Estimates, from a fitted model

# ML-estimated room-temperature thermal conductivity [W/(m K)]; ML-estimated compression modulus [GPa]; ML-estimated average atomic volume [Å³/atom]
BiOSbS$_{2}$ | 1.2, 52, 21
Cs$_{5}$Mn$_{2}$AgS$_{5}$ | 0.62, 21, 33
SrLa$_{2}$O$_{4}$ | 1.9, 90, 16.7
ScFeAs | 4.6, 120, 15.9
Ga3AgBr10 | 0.56, 12, 32
K$_{4}$Al$_{3}$F$_{13}$ | 3.9, 48, 13.3
RbLi2As | 2.4, 20, 25
K3TbGe2O7 | 1.8, 63, 16.6